Machine-learning estimates for known or invented materials:

With ML-DFT (r2SCAN), we obtain for W₀.₆₁Pd₀.₂₅Ir₀.₁₄ glass (remark: a learned potential made the glass; the modulus is about 15% above a fully relaxed glass's) a Young modulus of 185 GPa.